compound & space group & case & method & remark & result \\
\hline
Ag1 Ge1 S7 Tb3 & P6_3 & - & ML-r²SCAN & - & static dielectric constant κ 15.7 \\
Mg3VO4 & Cmmm & - & ML-r²SCAN & - & bulk elastic modulus 173 GPa \\
Au(100)/ML ZrS3 & - & - & ML-r2SCAN+rVV10 & - & unrelaxed W_sep 0.63 J m⁻² \\
Ag1 O2 Tm1 & P2_1/c & - & ML-r²SCAN & - & isotropic average of the lattice thermal conductivity tensor at room temperature without isotopic disorder (phonon Boltzmann equation, r2SCAN meta-GGA) 3.8 W m-1 K-1 \\
Ca2 P1 Si1 & Cmcm & - & ML-r²SCAN & - & bulk elastic modulus 51.2 GPa \\
Fm-3m TiC(100) on P4/nmm WO3(001) & - & - & ML-r2SCAN+rVV10 with HSE06 band edges & this method failed a lab check & Schottky barrier to the conduction band -0.60 eV \\
K(110) on a KBr(110) (rock salt structure) substrate & - & - & ML-r2SCAN+rVV10 & this method failed a lab check & ideal work of separation 0.19 J m⁻² \\
trigonal SnSe2(0001) on top of cubic NiO(100) & - & - & ML-r2SCAN+rVV10 with HSE06 band edges & - & valence band offset (SnSe2 relative to NiO) 0.13 eV \\
Co5 Ga4 Pd1 & P4/mmm & (110) face & ML-RPBE & - & Ead of H using RPBE -0.48 eV \\
O6 Re1 Sb1 & R-3 & - & ML-r2SCAN and HSE06 & - & static dielectric constant κ 40.3 \\
Li1 Mn1 Nb8 & P-6m2 & (0001) face & ML-r²SCAN & - & work function Φ 3.10 eV \\
a-Al2Si2O7 on top of SiGe3 & - & - & ML-r2SCAN with hybrid band edges & a learned potential made the glass; this method failed a lab check & electron injection barrier 3.38 eV \\